Crystal, Symmetry, Functional, C44 [GPa]
Ga5H4ReI, No. 43, ML-r2SCAN+rVV10, 18
Cu7Zn, No. 65, ML-r²SCAN, 85
RhAgBi2, No. 164, ML-r²SCAN, 25
NbCo4Zn4, I4/mmm, ML-r²SCAN, 93
MoZr3, No. 194, ML-r²SCAN, 36
Sc2FeSbGa4, Amm2, ML-r²SCAN, 38
Pd3Rh5, Pmm2, ML-r²SCAN, 91
BiNiC3, No. 146, ML-r2SCAN+U, 9